Machine-learning estimates, not calculations

{"compound": "m-HfO2", "system": "complex of a vacancy left by a missing Hf atom and Se occupying one O site at nearest-neighbour separation", "method": "ML-predicted HSE06", "remark": "shallow levels aren't counted", "ε(+2/0) referenced to the valence band edge [eV]": 2.42}